crystal  space group  system  theory  result
zirconium palladium rhodium oxide Zr₂₄PdRh₄O₃  P1̄, no. 2  -  ML-r2SCAN  ε_1 at 633 nm -1.3
KNbTeO₆  Amm2, no. 38  evaluated at temperature T = 300 K  ML-r2SCAN  Wigner coherence term as a percentage of total κ_L 19.1